Rough figures, taken from calculations and perturbed at random

zinc-blende InP [F-43m], vacancy-mediated Se diffusion on the P sublattice, q = 0
functional: approximate r²SCAN
migration barrier for 3D percolation: 2.41 eV

GeO2 [P3121], Zr migration by the interstitial mechanism, α-quartz, charge +2
functional: approximate r²SCAN
remark: At the highest saddle the closed shell isn't the lowest electronic state
Em along [0 0 1]: 2.26 eV

fcc Cu [Fm-3m], vacancy-mediated Ga diffusion on the Cu sublattice
functional: approximate r²SCAN
migration barrier for 3D percolation: 1.15 eV

polar orthorhombic HfO2 [Pca21], vacancy-mediated Y diffusion on the Hf sublattice, q = -5
functional: approximate HSE
remark: The r2SCAN search in the smaller supercell gave a path whose top lies 0.7 eV above this path's highest saddle in that same cell; The guest and the vacancy have formal charges of one sign, so they may repel, and be kept together only by the definition
Em along [0 0 1]: 2.62 eV

rhombohedral LiTaO3 [R3c], Zn_i migration, q = +2
functional: approximate r²SCAN
migration energy barrier Em parallel to the (0 0 1) plane: 1.52 eV

zinc-blende BAs [F-43m], Cr_i migration, q = +1, unpaired electrons: 5
functional: approximate r²SCAN
migration barrier for 3D percolation: 1.65 eV

rock-salt TiC [Fm-3m], vacancy-mediated Ge diffusion on the Ti sublattice
functional: approximate r²SCAN
remark: The search reached its limit of time before it had tried every likely hop, so a lower path is likelier than usual; The C atoms round a vacancy of Ti can bond to each other in many ways, of which a search meets only some
migration barrier for 3D percolation: 4.3 eV

LaAlO3 [R-3c], Cr migration by the interstitial mechanism, rhombohedral, charge +2, unpaired electrons: 4
functional: approximate r²SCAN
migration barrier for 3D percolation: 1.8 eV

zinc-blende BN [F-43m], In_i migration, q = +3
functional: approximate r²SCAN
remark: In r2SCAN a form with the displaced host atom further from the guest, or the host further rearranged, lies up to 0.3 eV below the lowest compact form
migration barrier for 3D percolation: 4.62 eV

rock-salt TaC [Fm-3m], vacancy-mediated Ga diffusion on the Ta sublattice
functional: approximate r²SCAN
remark: The lowest form has the vacancy as far from the guest as the definition allows, so they may repel, and be kept together only by the definition
migration barrier for 3D percolation: 4.48 eV

GaN [P63mc], H migration by the interstitial mechanism, wurtzite, charge +1
functional: approximate r²SCAN
migration energy barrier Em parallel to the (0 0 1) plane: 0.83 eV

zircon-type ZrSiO4 [I41/amd], Mn_i migration, q = +3, unpaired electrons: 4
functional: approximate r²SCAN
Em along [0 0 1]: 0.37 eV

3C-SiC [F-43m], Li_i migration, q = +1
functional: approximate r²SCAN
migration barrier for 3D percolation: 1.96 eV

wurtzite ZnO [P63mc], Ta_i migration, q = +3
functional: approximate HSE
remark: In r2SCAN a form with the displaced host atom further from the guest, or the host further rearranged, lies up to 0.6 eV below the lowest compact form; In r2SCAN, at the highest saddle, a mostly filled level lies 0.18 eV above the host's conduction edge, so with that method's gap the defect may not hold this charge there
migration energy barrier Em parallel to the (0 0 1) plane: 1.31 eV

ZrO2 [P21/c], vanadium migration by the interstitial mechanism, monoclinic, charge +5
functional: approximate r²SCAN
Em along [1 0 1]: 2.36 eV

rutile TiO2 [P42/mnm], vacancy-mediated Sn diffusion on the Ti sublattice, q = -4
functional: approximate r²SCAN
Em along [0 0 1]: 2.43 eV

SnO2 [P42/mnm], As migration by the interstitial mechanism, rutile, charge +3
functional: approximate HSE
remark: r2SCAN's barrier changed by -0.36 eV from the smaller supercell to the larger, so it may not be converged in the cell's size
migration barrier for 3D percolation: 1.76 eV

fluorite-type CaF2 [Fm-3m], Co_i migration, q = +2, unpaired electrons: 3
functional: approximate r²SCAN
remark: By the program's test, r2SCAN's top is a crossing of two electronic states, and not a smooth saddle
migration barrier for 3D percolation: 2.07 eV

hexagonal La2O3 [P-3m1], W_i migration, q = +2
functional: approximate HSE
migration energy barrier Em parallel to the (0 0 1) plane: 2.17 eV

diamond-cubic Si [Fd-3m], vacancy-mediated Bi diffusion on the Si sublattice, q = +1
functional: approximate r²SCAN
remark: r2SCAN's barrier changed by -0.30 eV from the smaller supercell to the larger, so it may not be converged in the cell's size; In r2SCAN, at the lowest form, the triplet lies only +0.11 eV from the closed shell before it relaxes, and it has a path only in the smaller cell
migration barrier for 3D percolation: 1.95 eV

θ-Al2O3 [C2/m], Ni_i migration, q = 0
functional: approximate HSE
Em along [0 1 0]: 0.44 eV

β-Ga2O3 [C2/m], Pt_i migration, q = +2
functional: approximate r²SCAN
Em along [0 1 0]: 1.66 eV

fcc Ni [Fm-3m], H_i migration
functional: approximate r²SCAN
migration barrier for 3D percolation: 0.43 eV

ordered ferroelectric Hf0.5Zr0.5O2 [Pc], La_i migration, q = +3
functional: approximate r²SCAN
remark: r2SCAN's barrier changed by -0.43 eV from the smaller supercell to the larger, so it may not be converged in the cell's size; In r2SCAN a form with the displaced host atom further from the guest, or the host further rearranged, lies up to 0.4 eV below the lowest compact form; The r2SCAN search in 96 sites also met a path whose top is at only about 2.9 eV; The lowest form's or the saddle's largest moves, in the smaller cell and then in HSE06, add up to over 0.8 Å, so HSE06's value is less sure
Em along [0 0 1]: 3.92 eV

AlAs [F-43m], Fe migration by the vacancy mechanism, zinc-blende, on Al's site, paired with a vacancy of Al, charge -3, unpaired electrons: 5
functional: approximate r²SCAN
migration barrier for 3D percolation: 1.7 eV

zinc-blende CdTe [F-43m], vacancy-mediated Na diffusion on the Cd sublattice, q = -3
functional: approximate r²SCAN
remark: The guest and the vacancy have formal charges of one sign, so they may repel, and be kept together only by the definition; In r2SCAN a form with the empty site further from the guest, or the host further rearranged, lies up to 0.2 eV below the lowest compact form
migration barrier for 3D percolation: 0.81 eV

ordered crystalline InGaZnO4 [P2/m], Ge_i migration, q = +4
functional: approximate r²SCAN
remark: In r2SCAN a form with the displaced host atom further from the guest, or the host further rearranged, lies up to 0.9 eV below the lowest compact form
Em along [0 1 0]: 1.36 eV

ordered zinc-blende Si0.5Ge0.5 [F-43m], Sb_i migration, q = +1
functional: approximate r²SCAN
remark: In r2SCAN a form with the displaced host atom further from the guest, or the host further rearranged, lies up to 0.2 eV below the lowest compact form; In r2SCAN the search met a form with two or more host atoms on other elements' sites, 1.3 eV under the path's top
migration barrier for 3D percolation: 0.76 eV